# Properties predicted by machine learning for real and hypothetical materials

Calculations on BaCo3(P2O7)2 (space group P2_1/c) with ML-r2SCAN+U yield an electron effective mass m* of 48 m₀.

With ML-r2SCAN+U, we obtain for NaCr(SO4)2 (space group C2/m) an electron effective mass m* of 10.4 m₀.